Estimates from a network trained on simulations for possibly hypothetical materials.

* tetragonal Fe4VHf5 in P4/mmm: ML-r²SCAN λ × ρ_0 27.4 ×10⁻¹⁶ Ω m²
* monoclinic La4Cr2Si4Ni2CI in C2/m: ML-r²SCAN λ × ρ_0 56.0 ×10⁻¹⁶ Ω m²
* Sr3YMn2O8 in Amm2: ML-r²SCAN+U λ × ρ_0 64.8 ×10⁻¹⁶ Ω m²
* monoclinic PdPtHf2 in C2/m: ML-r²SCAN λ × ρ_0 19.2 ×10⁻¹⁶ Ω m²
* tetragonal InAu2Sc5 in I4/mcm: ML-r²SCAN λ × ρ_0 27.6 ×10⁻¹⁶ Ω m²
* tetragonal AuNi4FeAl2 in P4/nmm: ML-r²SCAN λ × ρ_0 11.2 ×10⁻¹⁶ Ω m²
* tetragonal NiCd2AlLi4 in P4mm: ML-r²SCAN λ × ρ_0 11.5 ×10⁻¹⁶ Ω m²
* orthorhombic Sn2Ni5Cu5Ge3 in Cmcm: ML-r²SCAN λ × ρ_0 14.3 ×10⁻¹⁶ Ω m²